Machine-learning estimates for real and hypothetical materials (not calculations).

Within ML-r2SCAN+rVV10, Y–Al–O glass (38.4 at.% Y, 1.6 at.% Al and 60 at.% O) (remark: a learned potential made the glass) is found to have a gravimetric density of 5.0 g cm⁻³.
Within ML-r2SCAN+rVV10, amorphous Ta73N13Si8Ti6 oxide (remark: a learned potential made the glass) is found to have a gravimetric density of 6.5 g cm⁻³.
In–Lu–O glass (36.8 at.% In, 3.2 at.% Lu and 60 at.% O) was studied in ML-r2SCAN+rVV10 (remark: a learned potential made the glass), where its gravimetric density equals 7.1 g cm⁻³.
In–Ga–Sn–O glass (23.6 at.% In, 8.5 at.% Ga, 6.6 at.% Sn and 61.3 at.% O) was studied in ML-r2SCAN+rVV10 (remark: a learned potential made the glass), where its gravimetric density equals 6.5 g cm⁻³.
Si–B–Zr–O–N glass (22 at.% Si, 10.5 at.% B, 3.6 at.% Zr, 57.5 at.% O and 6.4 at.% N) was studied in ML-r2SCAN+rVV10 (remark: a learned potential made the glass), where its gravimetric density equals 2.5 g cm⁻³.
Within ML-r2SCAN, amorphous Y59Ca41 (remark: a learned potential made the glass) is found to have a gravimetric density of 3.1 g cm⁻³.
Within ML-r2SCAN+rVV10, Si–Zr–O glass (21.7 at.% Si, 11.7 at.% Zr and 66.7 at.% O) (remark: a learned potential made the glass) is found to have a gravimetric density of 3.2 g cm⁻³.
Within ML-r2SCAN, FeAlZr glass (atomic ratio Fe:Al:Zr = 66:19:15) (remark: a learned potential made the glass) is found to have a gravimetric density of 6.6 g cm⁻³.
GaS glass (atomic ratio Ga:S = 51:49) was studied in ML-r2SCAN+rVV10 (remark: a learned potential made the glass), where its gravimetric density equals 3.9 g cm⁻³.
Within ML-r2SCAN+rVV10, Zn–Si–Ga–O glass (24 at.% Zn, 9.9 at.% Si, 9 at.% Ga and 57.2 at.% O) (remark: a learned potential made the glass) is found to have a gravimetric density of 4.5 g cm⁻³.
Zr–Hf–Si–Sr–O–N glass (16.2 at.% Zr, 8.1 at.% Hf, 7.4 at.% Si, 5.2 at.% Sr, 52.4 at.% O and 10.7 at.% N) was studied in ML-r2SCAN+rVV10 (remark: a learned potential made the glass), where its gravimetric density equals 5.7 g cm⁻³.
LaSbTe glass (atomic ratio La:Sb:Te = 3:31:66) was studied in ML-r2SCAN+rVV10 (remark: a learned potential made the glass), where its gravimetric density equals 5.9 g cm⁻³.
Within ML-r2SCAN+rVV10, Ta–Nb–O glass (14.9 at.% Ta, 13.7 at.% Nb and 71.4 at.% O) (remark: a learned potential made the glass) is found to have a gravimetric density of 5.8 g cm⁻³.
FeGaP glass (atomic ratio Fe:Ga:P = 75:9:16) was studied in ML-r2SCAN (remark: a learned potential made the glass), where its gravimetric density equals 7.3 g cm⁻³.
Within ML-r2SCAN+rVV10, Zr–Te–Y–Ca–O glass (19 at.% Zr, 10 at.% Te, 3.5 at.% Y, 2.1 at.% Ca and 65.4 at.% O) (remark: a learned potential made the glass) is found to have a gravimetric density of 5.3 g cm⁻³.
Within ML-r2SCAN+rVV10, a-Hf–Sb–Te–S (33 at.% Hf, 15 at.% Sb, 21 at.% Te and 31 at.% S) (remark: a learned potential made the glass) is found to have a gravimetric density of 7.8 g cm⁻³.